ML-r²SCAN predicts that Gd3PaO7 (C2221) has an electron effective mass of 14.0 electron masses. ML-r²SCAN+rVV10 gives Ba7Ca3ZnSiS13 (Pna21) an electron effective mass of 0.75 electron masses.